Estimates from a network trained on simulations for real and hypothetical materials.

Ge5Sn11 (P21), Al on Ge's site, in the growth that favours it most by ML-r2SCAN with HSE06 band edges (remark: further charges may be stable) => formation energy with Fermi level in mid gap 0.11 eV